However they are worded, all statements below give machine-learned estimates of the named method's results, not calculations or measurements. Some random noise has been added.

In the surrogate HSE description of the defect in diamond cubic Si (Fd-3m) made by adding titanium at an interstitial site to a vacancy whose nearest neighbours include one Zn (remark: all defects neutral), the interstitial trapping energy is 3.17 eV.
In the surrogate HSE description of an extra hafnium atom between lattice sites attached to a vacancy decorated with four C on adjacent substitutional sites in diamond cubic Si (Fd-3m) (remark: all defects neutral), the interstitial-to-cluster binding energy is 6.1 eV.
Modelling Si containing a single hafnium interstitial attached to the Se3V cluster (remark: all defects neutral) with surrogate HSE, one finds that the incremental interstitial binding energy is 1.97 eV.
Surrogate HSE capture energy (drop in energy on adding one neutral interstitial to the neutral cluster) for the manganese interstitial bound to a cluster of one Se substituted next to a vacancy in diamond-cubic Ge (Fd-3m): 3.5 eV.
The surrogate HSE association energy (positive if bound) for neutral pair from neutral constituents for Ba on Si's site next to interstitial O in diamond cubic Si (Fd-3m) is about 1.3 eV.
For the interstitial-to-cluster binding energy for tantalum at an interstitial site trapped by the dopant-decorated vacancy Bi4V in diamond-cubic germanium (remark: all defects neutral), the surrogate HSE value is about 0.75 eV.
Within the surrogate HSE approximation, the E_bind (> 0 is attractive) for neutral pair from neutral constituents for Ni on Si's site next to interstitial Ta in zinc-blende SiGe (F-43m, an ordered alloy) takes the value about 2.3 eV.
Property: association energy (neutral pair from neutral constituents, > 0 is attractive); system: a nearest-neighbor Hf_i–Ru_Si pair in zincblende Si0.5Ge0.5 (atomically ordered alloy); surrogate HSE value: 1.77 eV.
Surrogate HSE predicts the binding energy (energy released on pairing) for neutral defects for a tantalum–molybdenum defect pair (Ta_i–Mo_i) in α-Ge to be 1.2 eV.
Method: surrogate HSE; property: binding energy (positive if they attract) (between neutral defects); structure: a complex of a nitrogen atom occupying a silicon lattice site and a phosphorus atom occupying a germanium lattice site in zinc-blende GeSi (an ordered alloy); value: about 1.31 eV.
The binding energy of the complex (positive = bound) for neutral pair from neutral constituents for the Pd_Ge–Pd_Ge pair in germanium, according to surrogate HSE, is 0.2 eV.
With surrogate HSE, the full dissociation energy (cost of separating the cluster into a vacancy and individual dopants, all neutral) for a vacancy with three Ga and one Sn on neighbouring lattice sites in α-germanium is 2.5 eV.
For the Sb–Fe complex (Sb$_\text{Ge}$–Fe$_\text{i}$) in zinc-blende Si$_{0.5}$Ge$_{0.5}$ (an ordered alloy), surrogate HSE gives the complex binding energy (isolated defects minus complex) for neutral defects as about -0.1 eV.
The predicted interstitial binding energy (relative to the existing neutral cluster and a distant neutral interstitial, positive if bound) for the complex formed when a single scandium interstitial joins the vacancy-centred NV cluster in diamond cubic silicon, using surrogate HSE, is about 4.3 eV.
Surrogate HSE puts the binding energy Eb for neutral pair from neutral constituents (positive = bound) for the Ruᵢ-Clᵢ complex in Si-I at 0.77 eV.
In the surrogate HSE description of Sc on Ge's site next to interstitial Fe in zinc-blende SiGe (F-43m, an ordered alloy), the pairing energy (positive means attraction) for neutral pair from neutral constituents is 2.2 eV.
For Au on Ge's site next to S on Si's site in zinc-blende SiGe (F-43m, an ordered alloy), the surrogate HSE association energy for neutral defects (positive means attraction) is 2.1 eV.
